# Properties predicted by machine learning for real and hypothetical materials (not first-principles results)

Q: What does ML-r²SCAN give for NbRe2 (Fd-3m)?
A: The ρ(300 K) is 108 μΩ·cm.

Q: What does ML-r²SCAN give for PrRu2B2 (I4/mmm)?
A: The ρ(300 K) is 26 μΩ·cm.